Wherever a method is named below, the value is a machine-learned estimate of what it would give, not a calculation or measurement. Some random noise has been added.

Density functional theory with ML-estimated hybrid DFT (HSE06) puts the binding energy (neutral pair from neutral constituents, positive = bound) for a substitutional arsenic impurity paired with interstitial silver in cubic diamond (C) at 1.75 eV.
The short answer is that the ML-estimated hybrid DFT (HSE06) binding energy for neutral pair from neutral constituents (energy released on pairing) for an Ag dopant on a Si site neighboring an interstitial vanadium atom in alpha-quartz silicon dioxide (P3₂21, #154) is 8.6 eV.
The ML-estimated hybrid DFT (HSE06) value of the binding energy (positive if they attract) (between neutral defects) for the S_As–Va_B pair in cubic BAs (#216) is 2.4 eV.
Here the binding energy E$_b$ (neutral pair from neutral constituents, energy released on pairing) for the Mn-Cu pair ($\mathrm{Mn_{i}}$–$\mathrm{Cu_{i}}$) in cubic ZnSe is given by ML-estimated hybrid DFT (HSE06) as about 1.0 eV.
Question: For interstitial Nb next to interstitial W in 2H-WS2 (P63/mmc), what is the binding energy Eb (neutral defects, > 0 is attractive) in ML-estimated hybrid DFT (HSE06)? Answer: 1.3 eV.
For a vacant Ga site next to a Bi-for-Ga substitution (Va_Ga–Bi_Ga) in InGaZnO₄ (IGZO) (P2/m, #10, ordered alloy structure), ML-estimated hybrid DFT (HSE06) gives the binding energy E_b (positive means attraction) for neutral pair from neutral constituents as 4.2 eV.
If you need the E$_{b}$ (isolated defects minus complex) for neutral defects for the Zr-Cl pair (Zr$_{Ga}$–Cl$_{O}$) in monoclinic gallium(III) oxide, ML-estimated hybrid DFT (HSE06) gives about 0.20 eV.
The ML-estimated hybrid DFT (HSE06) number for the binding energy of the complex for neutral pair from neutral constituents (positive if bound) of Ca on Si's site next to O on N's site in beta-Si3N4 (P63/m) is 5.7 eV.
Checked the ML-estimated hybrid DFT (HSE06) pairing energy (positive if bound) for neutral pair from neutral constituents for a nearest-neighbor O_F–Si_Ca pair in CaF₂ (calcium fluoride) (Fm3̄m) and got 7.0 eV.
The ML-estimated hybrid DFT (HSE06) value of the binding energy (positive if they attract) (between neutral defects) for Si on La's site next to Si on O's site in hexagonal La2O3 (P-3m1) is about 3.8 eV.
With ML-estimated hybrid DFT (HSE06), the binding energy (energy cost of separating the pair) for neutral defects for a complex of nitrogen at an interstitial site and gold at an interstitial site in hexagonal La2O3 is 2.0 eV.
For a single Cl adatom as a nearest neighbour of the Ge-on-W substitution in 1L WSe$_2$, the ML-estimated hybrid DFT (HSE06) association energy (energy released on pairing, with all species neutral) is about 0.49 eV.
In the ML-estimated hybrid DFT (HSE06) description of the (Mn_Zn–Co_Zn) defect complex in ZnTe (F4̄3m), the association energy (positive = bound) for neutral defects is 1.4 eV.
[ML-estimated hybrid DFT (HSE06)] The binding energy (neutral defects, energy released on pairing) for Se on As's site next to interstitial C in CuAu-I ordered InGaAs2 (P-4m2, an ordered alloy) is 0.3 eV.
If ML-estimated hybrid DFT (HSE06) is used for an interstitial nickel atom paired with an interstitial manganese atom in monoclinic zirconium dioxide, the resulting binding energy Eb for neutral pair from neutral constituents (energy cost of separating the pair) is 0.7 eV.
